Estimated by a model fitted to DFT

{"formula": "2H-AlN", "case": "interstitial Al beside the N vacancy", "xc": "surrogate HSE06", "stabilization energy of the pair in v_N(-1) + Al_i(+1) → v_N–Al_i(0) [eV]": 4.53}